Estimated by a model fitted to DFT

We ran ML-HSE06 on Pt on Si's site next to interstitial Cr in diamond cubic Si in Fd-3m (remark: shallow levels aren't counted) and found that its (0/+) CTL above the VBM is 0.36 eV.

We ran ML-HSE06 on C on Si's site next to Zn on Si's site in 4H-SiC in P63mc (remark: shallow levels aren't counted) and found that its (2−/−) CTL above the VBM is 1.3 eV.